1L-WS2 contacted by Nb (100) by ML-r²SCAN+rVV10 with HSE06 band edges (remark: this method failed a lab check) => electron Schottky barrier 0.69 eV
1L-HfS2 contacted by Hf (0001) by ML-r²SCAN+rVV10 with HSE06 band edges (remark: this method failed a lab check) => electron Schottky barrier 0.43 eV